At the ML-r2SCAN+rVV10 level, amorphous B26Cu43N31 (2.210 g/cc) (remark: a learned potential made the glass) shows a mean nearest-neighbour bond distance of 1.937 angstrom.
At the ML-r2SCAN+rVV10 level, amorphous Sn78In16Si6 oxide (remark: a learned potential made the glass) shows a mean nearest-neighbour bond distance of 2.063 angstrom.
According to ML-r2SCAN+rVV10, amorphous Ge93Cu7 oxide (remark: a learned potential made the glass) has a mean nearest-neighbour bond distance of 1.770 angstrom.
According to ML-r2SCAN+rVV10, amorphous Ge30Se51W19 (remark: a learned potential made the glass) has a mean nearest-neighbour bond distance of 2.464 angstrom.
At the ML-r2SCAN+rVV10 level, amorphous In22Fe78 (remark: a learned potential made the glass) shows a mean nearest-neighbour bond distance of 2.669 angstrom.
According to ML-r2SCAN+rVV10, amorphous Al45Si26La15N14 oxide (remark: a learned potential made the glass) has a mean nearest-neighbour bond distance of 1.913 angstrom.
At the ML-r2SCAN+rVV10 level, amorphous In0.57Mg0.43O1.285 (remark: a learned potential made the glass) shows a mean nearest-neighbour bond distance of 2.106 angstrom.
At the ML-DFT (r2SCAN) level, amorphous B7Fe85Si8 (remark: a learned potential made the glass) shows a mean nearest-neighbour bond distance of 2.543 angstrom.
At the ML-r2SCAN+rVV10 level, amorphous Ag24Ga23Se53 (remark: a learned potential made the glass) shows a mean nearest-neighbour bond distance of 2.577 angstrom.
At the ML-DFT (r2SCAN) level, amorphous Co34Fe55Nb11 (remark: a learned potential made the glass) shows a mean nearest-neighbour bond distance of 2.612 angstrom.
According to ML-r2SCAN+rVV10, amorphous La50Zn50 oxynitride with 45% N (remark: a learned potential made the glass) has a mean nearest-neighbour bond distance of 2.327 angstrom.
According to ML-r2SCAN+rVV10, amorphous Hf0.84B0.11Ta0.05O1.97 (remark: a learned potential made the glass) has a mean nearest-neighbour bond distance of 2.062 angstrom.
According to ML-r2SCAN+rVV10, amorphous Ta0.91Ge0.09O2.455 (remark: a learned potential made the glass) has a mean nearest-neighbour bond distance of 1.941 angstrom.
According to ML-r2SCAN+rVV10, amorphous Zr0.74Nb0.23Hf0.03O2.115 (remark: a learned potential made the glass) has a mean nearest-neighbour bond distance of 2.103 angstrom.
At the ML-r2SCAN+rVV10 level, amorphous Nb73La27 oxide (remark: a learned potential made the glass) shows a mean nearest-neighbour bond distance of 2.151 angstrom.
According to ML-r2SCAN+rVV10, amorphous Al69Mg24Ti7 oxide (remark: a learned potential made the glass) has a mean nearest-neighbour bond distance of 1.867 angstrom.
At the ML-r2SCAN+rVV10 level, amorphous silicon-hydrogen (40 at.% Si and 60 at.% H, 1.760 g/cc) (remark: a learned potential made the glass) shows a mean nearest-neighbour bond distance of 2.225 angstrom.
At the ML-r2SCAN+rVV10 level, amorphous Zr76H24 at 1.914 g/cm³ (remark: a learned potential made the glass) shows a mean nearest-neighbour bond distance of 2.696 angstrom.
According to ML-r2SCAN+rVV10, amorphous Sn72Hf17In11 oxide (remark: a learned potential made the glass) has a mean nearest-neighbour bond distance of 2.085 angstrom.
At the ML-r2SCAN+rVV10 level, amorphous Al0.46Si0.36Mg0.18O1.59 (remark: a learned potential made the glass) shows a mean nearest-neighbour bond distance of 1.787 angstrom.
According to ML-r2SCAN+rVV10, amorphous W49La32Au19 oxide (remark: a learned potential made the glass) has a mean nearest-neighbour bond distance of 2.191 angstrom.
At the ML-r2SCAN+rVV10 level, amorphous W70As30 oxide (remark: a learned potential made the glass) shows a mean nearest-neighbour bond distance of 1.829 angstrom.
At the ML-r2SCAN+rVV10 level, amorphous Y70Al11B10Hf9 oxide (remark: a learned potential made the glass) shows a mean nearest-neighbour bond distance of 2.192 angstrom.
According to ML-r2SCAN+rVV10, amorphous Zn0.51In0.25Ge0.24O1.365 (remark: a learned potential made the glass) has a mean nearest-neighbour bond distance of 1.994 angstrom.
At the ML-r2SCAN+rVV10 level, amorphous Ge0.35Zr0.34Hf0.31O2 (remark: a learned potential made the glass) shows a mean nearest-neighbour bond distance of 2.030 angstrom.
At the ML-r2SCAN+rVV10 level, amorphous Ge47Se32Te21 (remark: a learned potential made the glass) shows a mean nearest-neighbour bond distance of 2.576 angstrom.
According to ML-r2SCAN+rVV10, amorphous Si0.45Al0.39W0.16O1.965 (remark: a learned potential made the glass) has a mean nearest-neighbour bond distance of 1.720 angstrom.
According to ML-DFT (r2SCAN), amorphous Co25Ti49Ta18Hf8 (remark: a learned potential made the glass) has a mean nearest-neighbour bond distance of 2.840 angstrom.
According to ML-r2SCAN+rVV10, amorphous Ge31Te42Se27 (remark: a learned potential made the glass) has a mean nearest-neighbour bond distance of 2.551 angstrom.
According to ML-r2SCAN+rVV10, amorphous Bi27S37Te36 (remark: a learned potential made the glass) has a mean nearest-neighbour bond distance of 2.664 angstrom.
At the ML-r2SCAN+rVV10 level, amorphous Nb0.59Si0.41O2.295 (remark: a learned potential made the glass) shows a mean nearest-neighbour bond distance of 1.824 angstrom.
According to ML-r2SCAN+rVV10, amorphous Ba56Ge32Ga6W6 oxide (remark: a learned potential made the glass) has a mean nearest-neighbour bond distance of 2.452 angstrom.